Estimated by a model fitted to DFT

When the As_O-N_O pair in bixbyite In2O3 is calculated with ML-HSE06 (remark: shallow levels aren't counted), the distance of the +2/0 level below the conduction band is 0.43 eV.

We ran ML-estimated HSE06 on substitutional beryllium on the zinc sublattice paired with a Li_i interstitial in wurtzite ZnO and found that its binding energy (positive if they attract) (Be_Zn(0) + Li_i(+1) → Be_Zn–Li_i(+1)) is 0.21 eV.

We ran ML-estimated r2SCAN on H_i(-1) in InGaZnO4 (ordered crystalline) and found that its energy barrier for diffusion (excluding formation) is 0.78 eV.

When the complex formed by sulfur at the carbon position and a vanadium interstitial defect in 4H-silicon carbide is calculated with ML-HSE06, the binding energy (positive if they attract) (S_C(+2) + vanadium_i(0) → S_C–vanadium_i(+2)) is 0.33 eV.

When In at a Hf site next to a Mn_Hf substitution in monoclinic HfO2 is calculated with ML-estimated HSE06, the energy released by the reaction In_Hf(-1) + Mn_Hf(-1) → In_Hf–Mn_Hf(-2) is -0.06 eV.

When the +3 state of mobile interstitial Pd in GaN (wurtzite) is calculated with surrogate r2SCAN, the migration barrier is 1.55 eV.

We ran estimated HSE06 on interstitial H diffusion in MoS2 (P63/mmc) (bulk 2H, charge -1) and found that its activation energy for migration is 0.74 eV.

We ran estimated r2SCAN on interstitial Zr atoms, q = +4 in CaF2 (Fm-3m) (fluorite-type) and found that its migration enthalpy is 2.92 eV.